ML-r2SCAN+rVV10 predicts that glassy 49SiO2–21ZrO2–19TiO2–11WO3 (mol%) (remark: a learned potential made the glass) has a formation energy per atom (E_form) of -3.04 eV atom⁻¹.
ML-HSE06 predicts that NaAsS2 (11-1) in C2/c (from the bulk band edges) has an ionization energy of 5.33 eV.
ML-RPBE predicts that BeGeAs2 (120) in P2_1 has a RPBE adsorption energy of Cl of -0.81 eV.
ML-r2SCAN predicts that Ba3SrAg2 in C2/m has a formation energy from the elements of -0.16 eV atom⁻¹.
ML-HSE06 gives Sn2IrSe4O2 in Pmma an estimated band gap of 0.00 eV.
ML-r2SCAN+U predicts that LiTmHfSO6 in P-1 has a bulk modulus B_0 of 107 GPa.
ML-r2SCAN+rVV10 gives Au2AsSe3 (112) in Pnma a workfunction of 5.16 eV.
ML-r2SCAN gives Sr3MgSi2O8 (310) in C2/c an ionization energy of 5.86 eV.
ML-r2SCAN with HSE06 band edges gives substitutional Mg on the Sc site in Sc4In2O9 in P-3c1 (remark: further charges may be stable) an E(0/-) - E_VBM of 0.97 eV.
ML-r2SCAN predicts that the (100) surface of KCuS in Ccc2 has a surface energy per unit area of 0.24 J/m2.
ML-r2SCAN, quasi-harmonic to first order gives HfNiGe in Pnma a direction-averaged linear expansion coefficient α_L(300 K) computed with the r2SCAN functional of 9.3 10⁻⁶/K.
ML-HSE06 + spin-orbit coupling gives the In0.1875Al0.125Ga0.6875As0.375P0.625/Ge heterojunction, (110) orientation, at the in-plane lattice constant of GaAs (remark: this method failed a lab check) a ΔE_c (Ge relative to In0.1875Al0.125Ga0.6875As0.375P0.625) of -0.25 eV.
ML-r2SCAN+U predicts that MgIn2CrF6 in I4/mmm has a hole effective mass m_h* of 8.9 mₑ.
ML-r2SCAN+rVV10 predicts that glassy Si0.81La0.11Zr0.08O1.162N0.522 (remark: a learned potential made the glass) has an E of 110 GPa.
ML-r2SCAN with HSE06 band edges gives substitutional Pt on the Rb site in CsRbSc2O4 in Pc (remark: further charges may be stable) an E(+/0) - E_VBM of 2.28 eV.
ML-HSE06 predicts that Nd3Si2Se8Br (110) in C2/c (from the bulk band edges) (remark: 4f levels left out) has an ionization energy of 6.58 eV.
ML-HSE06 with spin-orbit coupling where it matters, over all directions gives Sr3AcLa2Sc3O12 in C2/c (carriers: electrons) an electron band mass of 1.11 mₑ.
ML-r2SCAN gives FeTiB2O6 in P-1 an electron band mass of 7.7 mₑ.
ML-PBEsol predicts that Ti3Si4 in Cmmm has a bulk resistivity at room temperature of 22.7 μΩ·cm.
ML-r2SCAN gives MgZr7 (311) in Fm-3m a workfunction of 3.54 eV.
ML-r2SCAN gives the AuCu3–c-BN(001) interface a γ_int of 4.84 J/m2.
ML-r2SCAN with HSE06 band edges predicts that the VSi2–3C-SiC(110) interface (remark: this method failed a lab check) has a Schottky barrier height for electrons of 0.51 eV.
ML-r2SCAN with HSE06 band edges predicts that substitutional Cl on the O site in triclinic CaGe2O5 (Δμ at the growth limit of lowest defect ΔH_f) (remark: further charges may be stable) has a formation energy with the Fermi level at midgap of 1.59 eV.
ML-r2SCAN gives Co2Ge2Pt3S8O3 in Pmc2_1 a hole effective mass m_h* of 1.94 mₑ.